Formula & Functional & Remark & Formation energy [eV/atom] \\
\hline
non-crystalline GeAsSe (atomic ratio Ge:As:Se = 13:27:60) & ML-r2SCAN+rVV10 & a learned potential made the glass & -0.1 \\
non-crystalline AsTeSe (atomic ratio As:Te:Se = 26:18:56) & ML-r2SCAN+rVV10 & a learned potential made the glass & 0.0 \\